ML-r2SCAN predicts that monoclinic La<sub>6</sub>V<sub>4</sub>As<sub>7</sub>Pd<sub>7</sub>Pt<sub>4</sub> (C2/m) has an estimated band gap with spin-orbit coupling of 0.00 eV. ML-r2SCAN+rVV10 gives monoclinic Sr<sub>3</sub>Sb<sub>3</sub>W<sub>3</sub>Se<sub>16</sub> (P2<sub>1</sub>) an estimated band gap with spin-orbit coupling of 0.19 eV. ML-HSEsol predicts that monoclinic Fe<sub>2</sub>CuCsSe<sub>4</sub> (P2) has an estimated band gap with spin-orbit coupling of 1.82 eV. ML-HSE06 gives CsGe4BSe10 (I-4) an estimated band gap with spin-orbit coupling of 2.64 eV. ML-r2SCAN gives tetragonal Sn<sub>3</sub>GaAg<sub>4</sub>Ba<sub>2</sub> (P-4m2) an estimated band gap with spin-orbit coupling of 0.00 eV. ML-HSE06 gives triclinic Pb<sub>3</sub>CdTl<sub>8</sub>Sr<sub>4</sub>Br<sub>24</sub> (P-1) an estimated band gap with spin-orbit coupling of 3.33 eV. ML-r2SCANh predicts that monoclinic TaZnSc<sub>2</sub>O<sub>5</sub>N (C2/m) has an estimated band gap with spin-orbit coupling of 4.07 eV. ML-HSE06 predicts that trigonal Bi<sub>2</sub>Au<sub>2</sub>GaFr<sub>3</sub> (P3m1) has an estimated band gap with spin-orbit coupling of 0.45 eV.